ML estimates for possibly hypothetical materials (not calculations)

ML-r2SCAN+rVV10 gives hexagonal MoP(101̄1) on orthorhombic PtSi(101), lattice match 2 a contact potential of -0.74 eV.
ML-r2SCAN+rVV10 predicts that cubic CoSi₂(110) on tetragonal Nb₃B₂(110) has a contact potential of 0.20 eV.
ML-r2SCAN+rVV10 predicts that hexagonal Tb(101̄1) on trigonal PtSe₂(0001) has a contact potential of -1.70 eV.
ML-r2SCAN+rVV10 predicts that bct In(101) on cubic RuAl(100) has a contact potential of -0.47 eV.
ML-r2SCAN+rVV10 predicts that tetragonal TiAl(110) on Pt₃Sn₄(001) (C2/m) has a contact potential of -0.38 eV.
ML-r2SCAN+rVV10 gives hcp Er(101̄0) on tetragonal Ni₃P(100), lattice match 2 a contact potential of -1.23 eV.
ML-r2SCAN+rVV10 predicts that orthorhombic Pt₃Ge₂(100) on perovskite Ti₃AlN(110) has a contact potential of 1.58 eV.
ML-r2SCAN+rVV10 gives Pnnm CuSe2(010) on P4/mmm NbRu(110) a contact potential of 0.76 eV.